the interface of Zn0.9375Hg0.0625Se with Ge0.65625Si0.34375, strained to GaAs (110) was studied in ML-HSE06 + SOC (remark: this method failed a lab check), where its conduction band offset of Si0.34375Ge0.65625 with respect to Hg0.0625Zn0.9375Se equals 0.01 eV.